Rough figures, taken from calculations and perturbed at random

| crystal | system | functional | remark | (1+/0) thermodynamic transition level above the valence band edge [eV] |
|---|---|---|---|---|
| monoclinic HfO₂ | complex formed by a substitutional Ba impurity at the Hf site and a substitutional Sn impurity at the Hf site | approximate HSE06 | the host may rearrange around Ba_Hf–Sn_Hf(+1); a lower state of Ba_Hf–Sn_Hf(+1) may be missing; the host may rearrange around Ba_Hf–Sn_Hf(0) | 0.91 |